Task: estimate the ML-HSE06 result for Cs₂HgZn₃Br₁₂ in C2/m, #12.
Answer: predicted electronic band gap 1.77 eV

Q: What does an ML model of an optimally tuned hybrid give for K₂RbSc₃O₆ in P2₁/m, #11?
A: The predicted electronic band gap is 6.21 eV.

Task: estimate the ML-HSE06 result for ZnMnGa₄S₈ in P4̄, #81.
Answer: predicted electronic band gap 3.51 eV

Task: estimate the ML-HSE06 result for LaYZnSiO₆ in P2₁, #4.
Answer: predicted electronic band gap 5.77 eV

Q: What does ML-DD-RSH-CAM with spin-orbit coupling give for Nd₃Sc₂Ga₃O₁₂ in P321, #150 (remark: 4f levels left out)?
A: The predicted electronic band gap is 7.04 eV.

Task: estimate the ML-HSE06 result for Mg₄InSbSe₄ in P2₁, #4.
Answer: predicted electronic band gap 2.14 eV

Task: estimate the ML-G0W0 with spin-orbit coupling result for Ga₂Al₂GeSb₂Se in P2₁2₁2, #18.
Answer: predicted electronic band gap 1.24 eV

Task: estimate the ML-HSE06 result for KLiHgTe2 in Cc.
Answer: predicted electronic band gap 1.53 eV

Q: What does ML-G0W0 with spin-orbit coupling give for Cs4BaSr3Bi3AsO12 in R3?
A: The predicted electronic band gap is 4.29 eV.

Q: What does ML-G0W0 with spin-orbit coupling give for BaCr2Te4 in P21/m?
A: The predicted electronic band gap is 0.71 eV.

Q: What does ML-HSE06 give for La8LuSc7O24 in P-1?
A: The predicted electronic band gap is 5.91 eV.

Q: What does ML-HSE06 give for Li₂MgSiSe₄ in I4̄2m, #121?
A: The predicted electronic band gap is 3.38 eV.

Task: estimate the ML-HSE06 result for ZnMo₆Se₈ in R3̄, #148.
Answer: predicted electronic band gap 0.00 eV

Task: estimate the ML-HSE06 result for SrAg3Te3 in P63/m.
Answer: predicted electronic band gap 0.00 eV

Task: estimate the ML-HSE06 result for Sc₁₅Os₅C₁₉ in P3̄m1, #164.
Answer: predicted electronic band gap 0.00 eV

Task: estimate the ML-HSE06 result for BiSbAsTe₃OI in R3m, #160.
Answer: predicted electronic band gap 0.79 eV